Estimates, from a fitted model

For each compound: ML-estimated tensile modulus [gigapascals]; ML-estimated bulk modulus [GPa]; ML-estimated heat of formation [eV/atom]
Fe6N4O19 = 80 63 -0.93
Ta<sub>0.98</sub>Cr<sub>0.49</sub>Au<sub>0.49</sub>Mn<sub>0.04</sub>C<sub>2</sub> = 320 265 -0.23
NdZrTiNbVC<sub>5</sub> = 330 200 -0.70
ZrRuSb = 160 148 -0.72
ZrTi<sub>4</sub>NO<sub>4</sub> = 270 197 -2.68
Pd<sub>0.95</sub>Pt<sub>0.05</sub> = 140 199 -0.02
HoH2NO5 = 64 58 -1.55
Ni<sub>0.32</sub>Cu<sub>0.68</sub> = 160 155 -0.01
YbY = 33 23.5 -0.02
Li0.96Na0.04YF4 = 90 80 -4.06
BaCaZr<sub>3</sub>Ge<sub>4</sub> = 120 71 -0.77
AuMnGe = 77 89 -0.14
AsNi<sub>2</sub> = 100 165 -0.29
Mn<sub>2.33</sub>V<sub>0.03</sub>Fe<sub>0.6</sub>Pt<sub>1.04</sub> = 170 126 -0.30
K<sub>3</sub>FeCl<sub>6</sub> = 21 18.8 -1.81
Sr<sub>0.03</sub>Ca<sub>0.97</sub>Cu<sub>3</sub>Ti<sub>4</sub>O<sub>12</sub> = 270 213 -2.60
CsPF6 = 15 11.7 -3.00
Fe<sub>6</sub>SiNiN<sub>4</sub> = 220 201 -0.30
Ge<sub>2</sub>As<sub>2</sub>O = 50 30.2 -0.52
TaHfZrVNbC<sub>5</sub> = 450 258 -0.83
LiAgO<sub>2</sub> (P-6m2, #187) = 90 70 -0.92
MnFe<sub>6</sub>Ga<sub>6</sub> = 160 133 -0.20
Ga<sub>0.952</sub>Ni<sub>0.048</sub> = 90 69 -0.11
LaYb5S9 = 90 76 -2.22
NiIn<sub>2</sub>As = 90 80 -0.25
Nb0.72Ti0.28RuSb = 180 153 -0.52
Mg<sub>2.98</sub>Y<sub>0.02</sub>Sb<sub>2</sub> = 40 38.6 -0.49
Nb4Co9 = 290 223 -0.18
SiHf<sub>4</sub>TiN<sub>4</sub> = 350 228 -1.67
Pd<sub>0.8</sub>Rh<sub>0.2</sub>Se<sub>2</sub> = 70 63 -0.33
SrSnS<sub>3</sub> = 70 59 -1.32
SrBiSeO = 60 50 -1.72